Estimated by a model fitted to DFT

{"compound": "h-BN", "space_group": "P6₃/mmc", "system": "Fe–K defect pair (Feᵢ–K_B)", "method": "ML-DFT-HSE06", "remark": "shallow levels aren't counted", "transition level above valence band (+1/0) [eV]": 1.87}
{"compound": "C", "space_group": "Fd-3m", "system": "Ga on C's site next to S on C's site", "method": "ML-predicted DFT-HSE06", "remark": "shallow levels aren't counted", "transition level above valence band (+1/0) [eV]": 3.92}
{"compound": "theta-Al₂O₃", "system": "Na–Sn defect pair (Naᵢ–Sn_Al)", "method": "surrogate DFT-HSE06", "remark": "shallow levels aren't counted", "transition level above valence band (0/-2) [eV]": 6.4}
{"compound": "4H-SiC", "space_group": "P6₃mc", "system": "O–Sc defect pair (Oᵢ–Sc_C)", "method": "ML-predicted DFT-HSE06", "remark": "shallow levels aren't counted", "transition level above valence band (0/-1) [eV]": 2.08}
{"compound": "HfO2", "space_group": "Pca21", "system": "interstitial Li next to interstitial Li", "method": "ML-DFT-HSE06", "remark": "shallow levels aren't counted", "transition level above valence band (+2/0) [eV]": 5.21}
{"compound": "cubic InP", "space_group": "F-43m", "system": "Re–Re defect pair (Re_In–Re_In)", "method": "ML-predicted DFT-HSE06", "remark": "shallow levels aren't counted", "transition level above valence band (+2/+1) [eV]": 0.77}
{"compound": "2H-WSe₂", "space_group": "P6₃/mmc", "system": "Be–O defect pair (Beᵢ–O_Se)", "method": "surrogate DFT-HSE06", "remark": "shallow levels aren't counted", "transition level above valence band (+1/0) [eV]": 1.14}
{"compound": "diamond cubic Si", "space_group": "Fd-3m", "system": "P on Si's site next to interstitial Co", "method": "ML-predicted DFT-HSE06", "remark": "shallow levels aren't counted", "transition level above valence band (+1/0) [eV]": 0.85}
{"compound": "tetragonal rutile SnO₂", "system": "Y–Al defect pair (Y_Sn–Al_Sn)", "method": "surrogate DFT-HSE06", "remark": "shallow levels aren't counted", "transition level above valence band (-1/-2) [eV]": 1.58}
{"compound": "zincblende SiGe", "space_group": "F-43m", "system": "Mn–Sn defect pair (Mnᵢ–Sn_Si), compositionally ordered alloy", "method": "ML-DFT-HSE06", "remark": "shallow levels aren't counted", "transition level above valence band (+2/+1) [eV]": 0.18}
{"compound": "HfZrO4", "space_group": "Pc", "system": "Te on O's site next to interstitial Cu, an ordered alloy", "method": "ML-estimated DFT-HSE06", "remark": "shallow levels aren't counted", "transition level above valence band (+2/+1) [eV]": 2.24}
{"compound": "beta-Ga₂O₃", "system": "Li–La defect pair (Liᵢ–La_Ga)", "method": "estimated DFT-HSE06", "remark": "shallow levels aren't counted", "transition level above valence band (+2/+1) [eV]": 0.34}
{"compound": "wurtzite AlN", "space_group": "P6₃mc", "system": "O–Sc defect pair (Oᵢ–Sc_Al)", "method": "ML-estimated DFT-HSE06", "remark": "shallow levels aren't counted", "transition level above valence band (0/-2) [eV]": 2.99}
{"compound": "wurtzite GaN", "space_group": "P63mc", "system": "interstitial Co next to interstitial O", "method": "ML-DFT-HSE06", "remark": "shallow levels aren't counted", "transition level above valence band (+1/0) [eV]": 2.21}
{"compound": "sinoite (Si₂N₂O)", "system": "Cl–P defect pair (Clᵢ–P_O)", "method": "ML-estimated DFT-HSE06", "remark": "shallow levels aren't counted", "transition level above valence band (+4/+2) [eV]": 0.2}
{"compound": "low quartz (SiO₂)", "system": "Fe–F defect pair (Feᵢ–F_O)", "method": "ML-DFT-HSE06", "remark": "shallow levels aren't counted", "transition level above valence band (+2/+1) [eV]": 2.16}
{"compound": "m-ZrO₂", "system": "Na–Ti defect pair (Naᵢ–Ti_Zr)", "method": "ML-estimated DFT-HSE06", "remark": "shallow levels aren't counted", "transition level above valence band (+1/0) [eV]": 3.39}
{"compound": "InGaZnO4", "space_group": "P2/m", "system": "Li on Zn's site next to Sc on Zn's site, an ordered alloy", "method": "estimated DFT-HSE06", "remark": "shallow levels aren't counted", "transition level above valence band (+1/0) [eV]": 0.23}
{"compound": "cubic GaAs", "system": "Sc–Mo defect pair (Sc_Ga–Mo_Ga)", "method": "surrogate DFT-HSE06", "remark": "shallow levels aren't counted", "transition level above valence band (0/-1) [eV]": 1.18}
{"compound": "tetragonal SrTiO3", "space_group": "I4/mcm", "system": "Ca on Sr's site next to Mo on Ti's site", "method": "ML-DFT-HSE06", "remark": "shallow levels aren't counted", "transition level above valence band (+2/+1) [eV]": 2.67}